Properties predicted by machine learning for known or invented materials

At the ML-r2SCAN with HSE06 band edges level, the VRh₃/AlGaN₂(0001̄) metal-semiconductor junction (remark: this method failed a lab check) shows a Schottky barrier height for electrons of 1.9 eV. At the ML-r2SCAN with HSE06 band edges level, RuGa on InAs(110) (remark: this method failed a lab check) shows a Schottky barrier height for electrons of -0.4 eV. According to ML-r2SCAN with HSE06 band edges, Mo2N on 6H-SiC(000-1) (remark: this method failed a lab check) has a Schottky barrier height for electrons of 1.4 eV. According to ML-r2SCAN with HSE06 band edges, ScAg on AlGaAs2(110) (remark: this method failed a lab check) has a Schottky barrier height for electrons of 0.7 eV. According to ML-r2SCAN with HSE06 band edges, the dinickel silicide/gallium nitride (101̄0) metal-semiconductor junction (remark: this method failed a lab check) has a Schottky barrier height for electrons of 0.9 eV. According to ML-r2SCAN with HSE06 band edges, Mg on ZnTe(001) (remark: this method failed a lab check) has a Schottky barrier height for electrons of 0.8 eV. According to ML-r2SCAN with HSE06 band edges, the YRh₅/silicon(111) metal-semiconductor junction (remark: this method failed a lab check) has a Schottky barrier height for electrons of 0.5 eV. At the ML-r2SCAN with HSE06 band edges level, the Ti₃Ga/4H-SiC(0001̄) metal-semiconductor junction (remark: this method failed a lab check) shows a Schottky barrier height for electrons of 0.7 eV. At the ML-r2SCAN with HSE06 band edges level, the copper monotelluride/InGaP₂(001) metal-semiconductor junction (remark: this method failed a lab check) shows a Schottky barrier height for electrons of 0.9 eV. According to ML-r2SCAN with HSE06 band edges, the copper disulfide/Ga₂AsP(001) metal-semiconductor junction (remark: this method failed a lab check) has a Schottky barrier height for electrons of 1.1 eV. At the ML-r2SCAN with HSE06 band edges level, ErH2 on BeTe(001) (remark: this method failed a lab check; 4f levels left out) shows a Schottky barrier height for electrons of 1.1 eV. According to ML-r2SCAN with HSE06 band edges, the Hf₅Si₃/aluminum nitride (0001̄) metal-semiconductor junction (remark: this method failed a lab check) has a Schottky barrier height for electrons of 2.4 eV.